Properties predicted by machine learning for materials that may not exist (not first-principles results):

tetragonal LaRhIrGe2 (space group No. 119) | ML-DFT-r2SCAN | interband contribution to ε2 at 0.5 eV: 27.5
tetragonal La2PtAu3Sb4 (space group No. 115) | ML-DFT-r2SCAN | interband contribution to ε2 at 0.5 eV: 53